Compound  Symmetry  Case  Theory  Remark  Result
Zn$_3$Sn  No. 194  neutral Sn monovacancy, in the tin-rich limit  ML-r²SCAN  -  defect formation enthalpy ΔH$_f$ 0.10 eV
Pt$_3$AsTe$_2$(0 1 0) slab  No. 63  -  ML-r²SCAN  -  work function 4.65 eV
ScIr7  Fm-3m  -  ML-r²SCAN  -  compression modulus 325 GPa
a-Al$_{0.9}$Y$_{0.1}$O$_{0.91}$N$_{0.39}$/gallium nitride insulator-semiconductor interface  -  -  ML-r2SCAN with hybrid band edges  a learned potential made the glass; this method failed a lab check  band offset CBM(Al$_{0.9}$Y$_{0.1}$O$_{0.91}$N$_{0.39}$) − CBM(GaN) 1.84 eV
Ga$_{0.125}$In$_{0.875}$As/In$_{0.1875}$Ga$_{0.8125}$As$_{0.1875}$P$_{0.8125}$ interface on a (001) GaAs substrate  -  -  ML-HSE06 + spin-orbit coupling  this method failed a lab check  band offset CBM(In$_{0.1875}$Ga$_{0.8125}$As$_{0.1875}$P$_{0.8125}$) − CBM(In$_{0.875}$Ga$_{0.125}$As) 0.83 eV
TiFePdSb(2 1 0) slab  No. 216  -  ML-r²SCAN  -  specific surface energy 1.20 J m⁻²
L21 YPd$_2$Sn(1 1 0) slab  -  -  ML-r²SCAN  -  nitrogen adsorption energy calculated with the r²SCAN functional -0.58 eV
molybdenum (110) deposited on lanthanum gallate (010) (orthorhombic perovskite structure)  -  -  ML-r2SCAN+rVV10  this method failed a lab check  work of separation 2.96 J m⁻²